# Predictions of a model fitted to DFT for possibly hypothetical materials (not first-principles results)

We ran ML-r2SCAN+rVV10 on BaSb$_{5}$Te$_{3}$As$_{3}$ [#129] and found that its E$_{f}$ is -0.28 eV/atom.

We ran ML-HSEsol on K5Sr3CuCl12 [P1] and found that its E$_{f}$ is -2.27 eV/atom.